{"formula": "ScPd14Cu", "sg": "#227", "xc": "ML-r²SCAN", "real part of the dielectric function at 633 nm": -12.0}
{"formula": "Er2PdAl3", "sg": "#194", "xc": "ML-r²SCAN", "atomization energy per atom [eV atom⁻¹]": 4.67}
{"formula": "SnIn2Al2(112) surface", "sg": "#139", "xc": "ML-r²SCAN", "isotropic part of the surface stress tensor (positive for tension) [N/m]": 1.03}
{"formula": "Ra4PtN", "sg": "#15", "xc": "ML-r²SCAN", "unscreened free-electron (Drude) plasma energy [eV]": 1.63}
{"formula": "thallium gallium sulfide", "sg": "#15", "xc": "ML-r2SCAN+rVV10 shifted to the HSE06 gap", "energy at which direct absorption first reaches 10 per micrometre [eV]": 3.43}
{"formula": "Sc2Zr2C3", "sg": "#12", "xc": "ML-r²SCAN", "elastic constant C44 [GPa]": 109.5}
{"formula": "BaHfFe2Si2H2", "sg": "P4mm", "xc": "ML-PBEsol", "largest atom-resolved magnetic moment [μ_B]": 0.72}
{"formula": "C14H12Br2N2Pb", "sg": "C2/c", "xc": "ML-r2SCAN+rVV10", "universal anisotropy index A^U": 6.8}
{"formula": "Zn2In4Sn5Ru6Rh2", "sg": "#139", "xc": "ML-r²SCAN", "atomization energy per atom [eV atom⁻¹]": 4.30}
{"formula": "Tc3P2Ir3", "sg": "C2/m", "xc": "ML-r²SCAN", "universal anisotropy index A^U": 0.282}
{"formula": "BaAu2SnGe", "sg": "#129", "xc": "ML-r²SCAN", "Im ε_inter at ħω = 5 eV": 6.35}
{"formula": "amorphous Ti0.51P0.49Ox", "xc": "ML-r2SCAN+rVV10", "remark": "a learned potential made the glass", "average cation coordination number": 4.66}